Estimated by a model fitted to DFT

Q: What does estimated r2SCAN+rVV10 give for Hf(10-11) (P6$_{3}$/mmc) grown on CaZrO$_{3}$(100) (Pnma) (remark: this method failed a lab check: work of separation)?
A: The separation work is 2.36 J/m².

Q: What does estimated r2SCAN+rVV10 give for Pm-3m BaNbO3(100) on P4/mmm BaNb4O6(001)?
A: The separation work is 2.98 J/m².

Task: estimate the estimated r2SCAN+rVV10 result for Sc(0001) on PdCoO$_{2}$(01−12) (delafossite structure) (remark: this method has passed no lab check, and failed one on pairs that react).
Answer: ideal work of separation (W$_{sep}$) 4.17 J/m²

Q: What does estimated r2SCAN+rVV10 give for Ga(010) on B-ended YB2(0001) (aluminium diboride structure) (remark: this method has passed no lab check, and failed one on pairs that react)?
A: The ideal work of separation (W$_{sep}$) is 3.22 J/m².

Task: estimate the estimated r2SCAN+rVV10 result for RuAl(111) (Pm-3m) grown on Li(110) (Im-3m).
Answer: separation work 2.82 J/m²

Task: estimate the estimated r2SCAN+rVV10 result for Tc(0001) (P6$_{3}$/mmc) grown on LaPb$_{3}$(111) (Pm-3m).
Answer: separation work 2.51 J/m²

Task: estimate the estimated r2SCAN+rVV10 result for CrB(111) (Cmcm) grown on TaS$_{2}$(0001) (P6$_{3}$/mmc).
Answer: separation work 1.19 J/m²

Q: What does estimated r2SCAN+rVV10 give for Mg(0001) on YTaO$_{4}$(−111) (M′-fergusonite structure) (remark: this method failed a lab check: a work of adhesion's change between two substrates)?
A: The ideal work of separation (W$_{sep}$) is 0.71 J/m².

Task: estimate the estimated r2SCAN+rVV10 result for AlN(10-10) (P6$_{3}$mc) grown on TmN(100) (Fm-3m).
Answer: separation work 1.67 J/m²

Q: What does estimated r2SCAN+rVV10 give for BiVO$_{4}$(010) (C2/c) grown on K$_{3}$OI(100) (Pm-3m)?
A: The separation work is 1.62 J/m².

Q: What does estimated r2SCAN+rVV10 give for Er(10-10) (P6$_{3}$/mmc) grown on Zr$_{2}$Si(211) (I4/mcm)?
A: The separation work is 2.74 J/m².

Q: What does estimated r2SCAN+rVV10 give for R-3m RbLuSe2(10-14) on R-3c GaF3(0001)?
A: The separation work is 0.74 J/m².

Q: What does estimated r2SCAN+rVV10 give for TiSb$_{2}$(101) (I4/mcm) grown on SrCN$_{2}$(01-12) (R-3m) (remark: this method failed a lab check: work of separation)?
A: The separation work is 0.69 J/m².

Q: What does estimated r2SCAN+rVV10 give for HgCdTe$_{2}$(112) (P-4m2) [zincblende (110)] grown on ScPtSb(110) (F-43m)?
A: The separation work is 1.45 J/m².

Task: estimate the estimated r2SCAN+rVV10 result for Ag(100) (Fm-3m) grown on Co$_{2}$FeAl(111) (Fm-3m).
Answer: separation work 2.54 J/m²

Task: estimate the estimated r2SCAN+rVV10 result for InTe(111) (Fm-3m) grown on Hf$_{5}$Ge$_{3}$(0001) (P6$_{3}$/mcm).
Answer: separation work 2.89 J/m²

Q: What does estimated r2SCAN+rVV10 give for TiRu(111) (Pm-3m) grown on K(111) (Im-3m)?
A: The separation work is 1.35 J/m².

Q: What does estimated r2SCAN+rVV10 give for ScSb(100) (Fm-3m) grown on SrSnO$_{3}$(010) (Pnma) (remark: this method failed a lab check: work of separation)?
A: The separation work is 2.05 J/m².

Q: What does estimated r2SCAN+rVV10 give for Pnma Ni2Ge(101) on Pnma PtSi(100)?
A: The separation work is 3.21 J/m².

Q: What does estimated r2SCAN+rVV10 give for HfMo$_{2}$(100) (Fd-3m) grown on Pt$_{2}$Ge(10-10) (P-62m)?
A: The separation work is 5.11 J/m².

Q: What does estimated r2SCAN+rVV10 give for NiB(010) (Cmcm) grown on Mo$_{2}$GaC(10-12) (P6$_{3}$/mmc)?
A: The separation work is 3.17 J/m².

Q: What does estimated r2SCAN+rVV10 give for P-6m2 TaN(10-10) on P4/mbm Mo3B2(100)?
A: The separation work is 2.79 J/m².

Task: estimate the estimated r2SCAN+rVV10 result for WC(10-10) (P-6m2) grown on CoSi(110) (P2$_{1}$3).
Answer: separation work 3.38 J/m²

Q: What does estimated r2SCAN+rVV10 give for Mo$_{5}$Si$_{3}$(101) (I4/mcm) grown on InTaO$_{4}$(010) (P2/c) (remark: this method failed a lab check: work of separation)?
A: The separation work is 2.29 J/m².

Q: What does estimated r2SCAN+rVV10 give for PaIr$_{3}$(100) (Pm-3m) grown on NiAl(110) (Pm-3m)?
A: The separation work is 4.42 J/m².

Task: estimate the estimated r2SCAN+rVV10 result for TmMg(110) (Pm-3m) grown on MoSi$_{2}$(001) (I4/mmm).
Answer: separation work 3.45 J/m²

Task: estimate the estimated r2SCAN+rVV10 result for Fe(111) (Im-3m) grown on Ga(001) (Cmce).
Answer: separation work 3.35 J/m²

Q: What does estimated r2SCAN+rVV10 give for Pt(001) on TiSi(110) (FeB structure) (remark: this method has passed no lab check, and failed one on pairs that react)?
A: The ideal work of separation (W$_{sep}$) is 4.73 J/m².

Task: estimate the estimated r2SCAN+rVV10 result for CaIn$_{2}$P$_{2}$(0001) (P6$_{3}$/mmc) grown on BaTiO$_{3}$(100) (Amm2).
Answer: separation work 0.99 J/m²

Task: estimate the estimated r2SCAN+rVV10 result for NiB(111) (Cmcm) grown on YVO$_{4}$(110) (I4$_{1}$/amd) (remark: this method failed a lab check: work of separation).
Answer: separation work 0.91 J/m²

Task: estimate the estimated r2SCAN+rVV10 result for Li(110) on WO$_{3}$(−101) (monoclinic tungsten trioxide structure) (remark: this method failed a lab check: a work of adhesion's change between two substrates).
Answer: ideal work of separation (W$_{sep}$) 2.07 J/m²

Q: What does estimated r2SCAN+rVV10 give for PtSi(011) (Pnma) grown on Sr$_{4}$As$_{2}$O(110) (I4/mmm) (remark: this method failed a lab check: work of separation)?
A: The separation work is 1.22 J/m².